Surrogate-model predictions

hafnon, HfSiO4, complex of the Nb_Si substitutional defect and Al occupying one Si site at nearest-neighbour separation by ML-predicted HSE06 (remark: shallow levels aren't counted) -> ε(+1/0) referenced to the valence band edge 0.41 eV
wurtzite BeO, C at an interstitial site and an interstitial Li atom on neighbouring sites by surrogate HSE06 (remark: shallow levels aren't counted) -> transition level above valence band (+3/+2) 2.54 eV
4H-SiC, Cl atom occupying a C site next to a Fe atom at an interstitial site by surrogate HSE06 (remark: shallow levels aren't counted) -> location of ε(+1/0) above the valence band edge 2.35 eV
diamond-cubic Ge (Fd-3m), Li interstitial immediately neighbouring the As-on-Ge substitution by ML-predicted HSE06 (remark: shallow levels aren't counted) -> ε(+2/0) − E_V 0.56 eV
crystalline InGaZnO4, with Ga and Zn ordered in rows, vacancy on the In sublattice immediately neighbouring a single S atom replacing O by ML-estimated HSE06 (remark: shallow levels aren't counted) -> transition level above valence band (+3/+2) 1.33 eV
h-boron nitride (P6_3/mmc, No. 194), interstitial vanadium neighboring an O atom occupying a N lattice site by estimated HSE06 (remark: shallow levels aren't counted) -> double donor level (2+/+) above Ev 2.03 eV
α-Al2O3, single Cr interstitial in the first coordination shell of an extra O atom between lattice sites by ML-estimated HSE06 (remark: shallow levels aren't counted) -> location of ε(+2/+1) above the valence band edge 2.86 eV
wurtzite GaN (P63mc, hexagonal), fluorine atom occupying a nitrogen lattice site adjacent to an interstitial vanadium atom by ML-predicted hybrid DFT (HSE06) (remark: shallow levels aren't counted) -> transition level above valence band (+2/+1) 1.89 eV
quartz-type GeO2, H at an interstitial site immediately neighbouring the N interstitial by ML-estimated HSE06 (remark: shallow levels aren't counted) -> location of ε(+2/+1) above the valence band edge 1.44 eV
HfZrO4 (Pc), complex of Cu replacing a Hf atom and substitutional Ta on the Zr sublattice, an ordered alloy by surrogate HSE06 (remark: shallow levels aren't counted) -> +1/0 charge-state transition energy above the VBM 0.78 eV
rutile TiO2, Si on O's site next to interstitial H by estimated HSE06 (remark: shallow levels aren't counted) -> transition level above valence band (+1/0) 2.88 eV
2H-MoS2, complex of Re at a Mo site and substitutional Re on the Mo sublattice by ML-estimated HSE06 (remark: shallow levels aren't counted) -> +2/+1 thermodynamic level (from VBM) 0.43 eV
HfO2 (Pca21), complex of Sn on the Hf site and a Sr_Hf substitution by ML-HSE06 (remark: shallow levels aren't counted) -> thermodynamic +1/0 level above the valence band 0.66 eV
fluorite CeO2, single K interstitial paired with Sc on the Ce sublattice at nearest-neighbour distance by ML-HSE06 (remark: shallow levels aren't counted) -> ε(+1/0) − E_V 0.77 eV
C (Fd-3m), As on C's site next to Ga on C's site by estimated HSE06 (remark: shallow levels aren't counted) -> ε(+2/+1) referenced to the valence band edge 0.35 eV
wurtzite AlN, single C interstitial and a vacancy left by a missing Al atom on neighbouring sites by ML-predicted HSE06 (remark: shallow levels aren't counted) -> position of the 0/-1 level above the VBM 2.88 eV
antiferrodistortive SrTiO3, N on O's site next to Te on O's site by surrogate HSE06 (remark: shallow levels aren't counted) -> position of the +8/+7 level above the VBM 0.57 eV
β-Si3N4, nearest-neighbor pair of an In_Si substitution and substitutional Ga on the Si sublattice by surrogate HSE06 (remark: shallow levels aren't counted) -> transition level above valence band (0/-1) 0.62 eV
A-type La2O3, As_O-Na_i pair by estimated HSE06 (remark: shallow levels aren't counted) -> ε(+6/+4) − E_V 1.66 eV
monoclinic ZrO2, Ga_Zr-Mn_i pair by ML-HSE06 (remark: shallow levels aren't counted) -> +3/+2 level relative to the VBM 1.52 eV
alpha-CaF2, Ta on Ca's site next to interstitial H by ML-predicted HSE06 (remark: shallow levels aren't counted) -> -1/-2 level relative to the VBM 8.93 eV
diamond cubic Si (Fd-3m), complex of an Au atom occupying a Si site and an extra, interstitial Cl atom by ML-HSE06 (remark: shallow levels aren't counted) -> ε(+1/0) − E_V 0.28 eV
alpha-quartz SiO2 (P3221), Se substituting for O directly beside Ge occupying one Si site by ML-HSE06 (remark: shallow levels aren't counted) -> (+2/+1) level measured from the valence band maximum 0.52 eV
zinc-blende GaP (F-43m), S on P's site next to interstitial Co by ML-predicted HSE06 (remark: shallow levels aren't counted) -> energy of the +1/0 transition above the valence band top 1.65 eV